Surrogate-model predictions

- wurtzite AlN (space group P63mc), Si at a N site beside substitutional As on the N sublattice: ML-predicted HSE06 binding energy associated with As_N(0) + Si_N(0) → As_N–Si_N(0) 0.59 eV
- bulk 2H-WS2, nearest-neighbor pair of Ta in place of one W atom and In replacing a W atom: ML-predicted HSE06 binding energy (positive if they attract) (Fermi level at the conduction band's bottom) -1.05 eV
- zinc-blende GaAs, Hf_Ga substitution next to Re in place of one Ga atom: estimated HSE06 binding energy (positive if they attract) (Hf_Ga(+1) + Re_Ga(+1) → Hf_Ga–Re_Ga(+2)) -0.12 eV
- bulk 2H-MoS2, C at an interstitial site with the O_i defect as its nearest neighbour: ML-HSE06 binding energy (positive if they attract) (C_i(0) + O_i(0) → C_i–O_i(0)) 0.86 eV
- monoclinic ZrO2, 1NN complex of one I atom in place of a host O atom with substitutional Te on the O site: ML-HSE06 binding energy for E_F pinned at the host's own trapped hole's level -1.38 eV
- α-quartz SiO2, Zn_Si substitution beside silver substituting for silicon: ML-predicted HSE06 complex binding energy, Ag_Si(-1) + Zn_Si(-2) → Ag_Si–Zn_Si(-3) -0.59 eV
- α-Al2O3, Li on Al's site next to Mg on Al's site: ML-HSE06 complex binding energy, Li_Al(+1) + Mg_Al(0) → Li_Al–Mg_Al(+1) 0.74 eV
- monoclinic Ga2O3, nearest-neighbor pair of the gallium vacancy and an As_O substitution: ML-predicted HSE06 binding energy of the complex formed via As_O(+2) + v_Ga(-1) → As_O–v_Ga(+1) 6.02 eV